Learned estimates of DFT results (not first-principles results):

| compound | space group | method | static ε_r |
|---|---|---|---|
| Fe2O5Sr2 | Pbam | ML-PBEsol+U | 22.0 |
| Bi2NaO6Sb | R3 | ML-DFT-r2SCAN | 29.0 |
| scandium chromite (ScCrO3) | Pnma | ML-r2SCANh | 19.6 |
| Br9Fr3Tl2 | P6_3/mmc | ML-r2SCAN and r2SCAN+rVV10 | 8.0 |
| In7Ir9S12Se12 | R3 | ML-r2SCAN+rVV10 | 15.3 |
| Nb5O12Sn | P1 | ML-r2SCAN+U and HSE06 | 39.0 |
| F14GaK2Zr2 | C2/m | ML-r2SCAN and HSE06 | 8.2 |
| AlNO2Si | Pca2_1 | ML-r2SCAN and HSE06 | 5.46 |
| Cl5Cs2FU | P2_1 | ML-r2SCAN+U and HSE06 | 7.1 |
| Y6Cd3Te5SeS6 | I-42m | ML-r2SCAN and r2SCAN+rVV10 | 15.8 |
| La5Mg2N7 | P-1 | ML-DFT-r2SCAN | 46.9 |
| BBaCrO4 | Pnma | ML-r2SCAN+U and HSE06 | 10.8 |
| O28S3SeSi8 | R-3 | ML-r2SCAN and r2SCAN+rVV10 | 5.61 |
| NiO6TeZn2 | C2/c | ML-r2SCAN+U and HSE06 | 9.4 |
| O17P6Sr2 | P2_1 | ML-DFT-r2SCAN | 6.44 |
| PdRbS4V | I4/mcm | ML-r2SCAN and r2SCAN+rVV10 | 7.0 |
| Dy3FeGaS7 | P2_1/c | ML-r2SCAN and HSE06 | 16.4 |
| NaGaSn2N4 | I-42m | ML-DFT-r2SCAN | 11.4 |
| Dy3BeCrS7 | P63 | ML-r2SCAN and HSE06 | 15.0 |
| K2NpSe4Y | P2/m | ML-DFT-r2SCAN | 12.6 |
| C6H8N2O2S | P-1 | ML-DFT-r2SCAN | 4.24 |
| As2CaO12P2V | P1 | ML-DFT-r2SCAN | 10.6 |
| Ca4HfO24Sr4Ti3Zr4 | P-1 | ML-DFT-r2SCAN | 84 |
| CeNaO3Rb | C2/c | ML-DFT-r2SCAN | 13.4 |
| Y3AuS6 | P-1 | ML-r2SCAN+rVV10 | 15.6 |
| Nb3Sb2Te5 | P42/mnm | ML-DFT-r2SCAN | 25.8 |
| Al2Ca9In2P16Sc6 | C2/m | ML-DFT-r2SCAN | 26.0 |
| Cu2InO3 | Pmmn | ML-r2SCAN+U+rVV10, with HSE06's ε∞ | 11.4 |
| hafnium germanate (HfGeO4) | I4_1md | ML-DFT-r2SCAN | 33.7 |
| O8SnTe3 | Ia-3 | ML-r2SCANh | 18.4 |
| Al3O7V | R3m | ML-DFT-r2SCAN | 8.3 |
| CrInO6Ru | P1 | ML-r2SCAN+U and HSE06 | 25.3 |